Approximate values from a learned model (not first-principles results).

amorphous Al$_{14}$Sb$_7$Te$_{79}$ (at.%) | ML-r2SCAN+D3 (remark: a learned potential made the glass) | predicted E$_g$ excluding tail states: 0.97 eV